Estimates from a network trained on simulations for materials that may not exist

Q: What does ML-r2SCAN+rVV10 with HSE06 band edges give for a Pd(001)/LaInO₃(100) (orthorhombic perovskite structure) stack?
A: The Schottky barrier height for electrons is 2.00 eV.

Task: estimate the ML-r2SCAN+rVV10 result for a neutral vacancy on the Te sublattice in rhombohedral platinum telluride (Pt₃Te₄) in R3̄m (Te-rich).
Answer: formation energy 2.10 eV

Task: estimate the ML-r2SCAN+rVV10 result for triclinic C₃S₈ in P1̄ (at 300 K).
Answer: isotopically pure lattice thermal conductivity 1.64 W m-1 K-1

Task: estimate the ML-r²SCAN result for rhombohedral iron ruthenium germanide (Fe₂Ru₃Ge) in R3̄m.
Answer: E_form 0.02 eV atom⁻¹